Surrogate-model predictions

ML-HSE06 run on 4H-SiC, Ti_Si substitutional defect paired with the C-on-Si substitution at nearest-neighbour distance finished: pair binding energy at total charge -1 = 0.26 eV